{"formula": "SrHfO₃/NaSbO₃ heterojunction, (001) orientation, at the in-plane lattice constant of PrScO₃", "xc": "an ML model of a dielectric-dependent hybrid with spin–orbit coupling", "remark": "this method failed a lab check", "conduction band lineup (second layer measured from the first layer) [eV]": -3.7}
{"formula": "PbHfO₃/BiGaO₃ heterojunction, (001) orientation, at the in-plane lattice constant of K₀.₅Na₀.₅NbO₃", "xc": "an ML model of a dielectric-dependent hybrid with spin–orbit coupling", "remark": "this method failed a lab check", "conduction band lineup (second layer measured from the first layer) [eV]": 0.2}
{"formula": "BaSnO3/KTa0.25Sb0.75O3 on BaSnO3(001)", "xc": "an ML model of a dielectric-dependent hybrid with spin–orbit coupling", "remark": "this method failed a lab check", "conduction band lineup (second layer measured from the first layer) [eV]": -0.5}
{"formula": "BaTiO₃/LaGaO₃ heterojunction, (001) orientation, at the in-plane lattice constant of SrTiO₃", "xc": "an ML model of a dielectric-dependent hybrid with spin–orbit coupling", "remark": "this method failed a lab check", "conduction band lineup (second layer measured from the first layer) [eV]": 2.2}
{"formula": "KNb₀.₂₅Ta₀.₇₅O₃/Ag₀.₅Na₀.₅TaO₃ heterojunction, (001) orientation, at the in-plane lattice constant of BaSn₀.₇₅Ge₀.₂₅O₃", "xc": "an ML model of a dielectric-dependent hybrid with spin–orbit coupling", "remark": "this method failed a lab check", "conduction band lineup (second layer measured from the first layer) [eV]": 0.5}
{"formula": "SrGe₀.₅Sn₀.₅O₃/NaTaO₃ heterojunction, (001) orientation, at the in-plane lattice constant of SrGeO₃", "xc": "an ML model of a dielectric-dependent hybrid with spin–orbit coupling", "remark": "this method failed a lab check", "conduction band lineup (second layer measured from the first layer) [eV]": 0.4}
{"formula": "Ag₀.₅K₀.₅TaO₃/Pb₀.₅Ca₀.₅SnO₃ heterojunction, (001) orientation, at the in-plane lattice constant of SrTiO₃", "xc": "an ML model of a dielectric-dependent hybrid with spin–orbit coupling", "remark": "this method failed a lab check", "conduction band lineup (second layer measured from the first layer) [eV]": 0.6}
{"formula": "CaSnO3/CaHf0.75Ge0.25O3 on PrScO3(001)", "xc": "an ML model of a dielectric-dependent hybrid with spin–orbit coupling", "remark": "this method failed a lab check", "conduction band lineup (second layer measured from the first layer) [eV]": 2.1}
{"formula": "AgNbO₃/SrHfO₃ heterojunction, (001) orientation, at the in-plane lattice constant of SrTiO₃", "xc": "an ML model of a dielectric-dependent hybrid with spin–orbit coupling", "remark": "this method failed a lab check", "conduction band lineup (second layer measured from the first layer) [eV]": 2.9}
{"formula": "PbTiO₃/Ag₀.₅K₀.₅SbO₃ heterojunction, (001) orientation, at the in-plane lattice constant of CaZrO₃", "xc": "an ML model of a dielectric-dependent hybrid with spin–orbit coupling", "remark": "this method failed a lab check", "conduction band lineup (second layer measured from the first layer) [eV]": -1.8}
{"formula": "β-Ga₀.₇₅Al₁.₂₅O₃/β-Al₀.₅In₀.₂₅Ga₁.₂₅O₃ heterojunction, (001) orientation, at the in-plane lattice constant of β-Ga₂O₃", "xc": "an ML model of a dielectric-dependent hybrid with spin–orbit coupling", "remark": "this method failed a lab check", "conduction band lineup (second layer measured from the first layer) [eV]": -0.9}
{"formula": "β-Al0.5In0.25Ga1.25O3/β-Al1.25In0.25Ga0.5O3 on β-Al0.5In0.25Ga1.25O3(−201)", "xc": "an ML model of a dielectric-dependent hybrid with spin–orbit coupling", "remark": "this method failed a lab check", "conduction band lineup (second layer measured from the first layer) [eV]": 0.5}